Machine-learning estimates, not calculations

- Os(0001) [P63/mmc] on Pt3Si(11-1) [C2/m]: estimated r2SCAN+rVV10 work of separation 4.8 J/m²
- F-43m GaP(110) on Cmc21 Bi2SiO5(110): estimated r2SCAN+rVV10 work of separation 1.3 J/m²